Estimates for ideal, clean interfaces

formula	functional	work of separation [J/m²]
Cmcm CaAg(001) on Pm-3m YZn(110)	ML-predicted r²SCAN+rVV10	1.66
Pm-3m PrHg(111) on P63/mmc Ta2AlC(0001)	ML-predicted r²SCAN+rVV10	3.03